# Output of a DFT surrogate for known or invented materials

Within ML-HSE06 + SOC, In0.5625Ga0.4375As0.9375P0.0625/AlAs1−xPx (x = 0.6875), coherently strained to (001)-oriented In0.25Ga0.75As (remark: this method failed a lab check) is found to have a barrier height for electrons going from the first layer to the second layer of 0.24 eV.
Within ML-r2SCAN, an isolated Se solute atom in molybdenum is found to have a solution enthalpy referenced to the pure solute element of 1.50 eV.
AuAl on amorphous HfO2 was studied in ML-r2SCAN (remark: a learned potential made the glass), where its work of separation with slabs frozen at the interface geometry equals 2.06 J/m².
Ra3Fe3Ge2NbO14 (P321, no. 150) was studied in ML-r2SCAN+U, where its incompressibility equals 87 GPa.
Within ML-r2SCAN on a learned potential's paths, vacancy-mediated Au self-diffusion in ZnAu (P4/mmm, no. 123) (path: the easiest) is found to have a migration energy of 0.73 eV.
Within ML-r2SCAN with HSE06's shift, amorphous Sn0.47In0.29Al0.24O1.735 (remark: a learned potential made the glass; this method failed a lab check) is found to have a predicted Tauc gap of 2.56 eV.
Within ML-PBEsol, a (100)-oriented ordered Pd2In0.5Al0.5 surface (P2_1/m, no. 11) is found to have a work function φ of 4.50 eV.
Fm-3m Pd(110) on Cmce LaOS(201) was studied in ML-r2SCAN+rVV10 (remark: this method failed a lab check), where its work of separation equals 1.79 J/m².
a Ru(0001)/hexagonal ZnS(10-10) Schottky contact was studied in ML-r2SCAN+rVV10 with HSE06 band edges (remark: this method failed a lab check), where its E_c − E_F at the interface equals 1.36 eV.
Ca2Cu2Ge3 (Cmcm, no. 63) was studied in ML-r2SCAN, where its E_form equals -0.47 eV per atom.
Within ML-r2SCAN, CaLa2HfO6 (R3, no. 146) is found to have a hole eff. mass of 3.6 m0.
1L-Bi2Te3/RuAl(110) was studied in ML-r2SCAN+rVV10, where its unrelaxed interfacial cleavage energy equals 2.33 J/m².